Compound  Symmetry  Case  Theory  Defect formation energy [eV]
Lu15Co16Au17  F-43m  neutral Au vacancy, Au-rich  ML-DFT (r2SCAN)  0.85
ErPdSn  P$\bar{6}$2m, no. 189  neutral vacant Pd site (Va$_{\mathrm{Pd}}$), under palladium-rich conditions  ML-DFT (r2SCAN)  1.97
AcFe$_{2}$O$_{12}$P$_{3}$  R3, no. 146  neutral vacant Ac site (Va$_{\mathrm{Ac}}$), under actinium-rich conditions  ML-r2SCAN+U  14.95
Sr2Bi2O2Se3  C2/m  neutral Bi vacancy, Bi-rich  ML-DFT (r2SCAN)  3.58
Mn$_{4}$S$_{8}$V  P6$_{3}$/mmc, no. 194  neutral vacant Mn site (Va$_{\mathrm{Mn}}$), under manganese-rich conditions  ML-DFT (r2SCAN)  2.82
Au$_{2}$Pt  P3$_{1}$12, no. 151  neutral vacant Au site (Va$_{\mathrm{Au}}$), under gold-rich conditions  ML-DFT (r2SCAN)  0.58
GeN$_{4}$Sc  Cmc2$_{1}$, no. 36  neutral vacant N site (Va$_{\mathrm{N}}$), under nitrogen-rich conditions  ML-r2SCAN+rVV10  -0.05
IrScTe$_{3}$  P$\bar{1}$, no. 2  neutral vacant Te site (Va$_{\mathrm{Te}}$), under tellurium-rich conditions  ML-DFT (r2SCAN)  2.33
GaNbRu  Pnma, no. 62  neutral vacant Nb site (Va$_{\mathrm{Nb}}$), under niobium-rich conditions  ML-DFT (r2SCAN)  2.38
BaAu2F8  I422  neutral F vacancy, F-rich  ML-DFT (r2SCAN)  2.72
CaFe$_{4}$P$_{2}$  P4$_{2}$/mnm, no. 136  neutral vacant Fe site (Va$_{\mathrm{Fe}}$), under iron-rich conditions  ML-DFT (r2SCAN)  0.96
Co$_{2}$O$_{5}$Sn  Pnnm, no. 58  neutral vacant O site (Va$_{\mathrm{O}}$), under oxygen-rich conditions  ML-DFT (r2SCAN)  2.93
Ir$_{2}$SiSr$_{2}$  C2/c, no. 15  neutral vacant Sr site (Va$_{\mathrm{Sr}}$), under strontium-rich conditions  ML-DFT (r2SCAN)  2.27
Al5BiP4  Pmm2  neutral Bi vacancy, Bi-rich  ML-r2SCAN+rVV10  2.06
In$_{2}$O$_{16}$Sr$_{3}$V$_{4}$  P2$_{1}$/c, no. 14  neutral vacant O site (Va$_{\mathrm{O}}$), under oxygen-rich conditions  ML-hybrid DFT (HSE06)  4.24
Co$_{4}$InO$_{8}$  C2/m, no. 12  neutral vacant In site (Va$_{\mathrm{In}}$), under indium-rich conditions  ML-DFT (r2SCAN)  6.38